Calculated results with some random noise added

| Compound | System | Functional | Migration barrier for 3D percolation [eV] |
|---|---|---|---|
| zinc blende BAs | interstitial vanadium diffusion, q=+1, unpaired electrons: 2 | approximate HSE06 | 2.84 |